These calculated values have been blurred a little, so none is exact.

With the approximate HSE06 functional, the E_seg (relative to bulk Si0.75Ge0.25) for the F interstitial at the interface between Si0.75Ge0.25 and the Si(001) substrate (1.69×10¹⁴ per cm²) (remark: the alloy is an ordered stand-in) works out to about 0.0 eV.
According to approximate HSE06, the E_seg (from bulk Ge) for Zn in place of Ge or Si at the interface of Ge on Si(001) (1.69×10¹⁴ per cm²) equals about 0.1 eV.
Approximate r2SCAN predicts the E_seg (relative to bulk Al0.25Ga0.75N) for As_N at the Al0.25Ga0.75N/GaN(0001) interface (0.71×10¹⁴ per cm²) to be -0.28 eV.
Applied to a substitutional Ge impurity (Al or In site) at the In0.5Al0.5As/InP(001) interface (0.72×10¹⁴ per cm²), approximate r2SCAN gives the E_seg (relative to bulk In0.5Al0.5As) as about -0.04 eV.
We consider arsenic substituted for germanium or silicon at the interface of Si0.5Ge0.5 grown on Si(111) (1.95×10¹⁴ per cm²) (remark: the alloy is an ordered stand-in), for which the approximate r2SCAN E_seg (relative to bulk Si0.5Ge0.5) is -0.1 eV.
